Rough figures, taken from calculations and perturbed at random

## baddeleyite-type HfO2, nearest-neighbor pair of Y in place of one Hf atom and a Si_Hf substitution
approximate HSE06 results
remark: the host may rearrange around Si_Hf–Y_Hf(+1)
thermodynamic charge transition level (+2/+1) from the valence band: -0.46 eV